Estimates, from a fitted model

Columns: ML-estimated Debye temperature Θ_D [K]; ML-estimated thermal conductivity [W/(m K)]; ML-estimated bulk modulus [gigapascals]
BaPt2Ga2 190 14.8 83
AgFeAs 240 4.34 94
Zn9GaSbP6 330 3.32 73
Rh0.93W0.15Ge 340 7.1 180
LaOFeS2 300 2.18 79
CoTiI4O4F3 200 1.06 28.3
Ca0.2Eu0.8RhSi3 350 5.5 108
Zr0.98Fe0.02O2 580 7.1 183
W0.7Hf0.3 (Im-3m) 320 50.1 237
TiBiIr2 210 11.2 178
ZrP1.6S0.4 480 10.4 139
CaFe2In2 250 12.4 65
YbGa3 260 29.9 70
Sr5Fe4S11 270 1.94 52
TbMn2Ge2 340 4.33 95
SrLi2Mg2Ge2 370 1.97 43.8
LaInIr 200 10.1 96
VGe2 490 10.2 135
RbYAs2 210 1.59 36.2
Hf4Nb2Ge5 320 10.0 150
Hf1.9Ni2Sn1.1 320 14.6 158
Zn7.36Pd6.64As7 230 10.9 109
CeInFe2 250 5.3 86
VC2Ge 570 29.1 179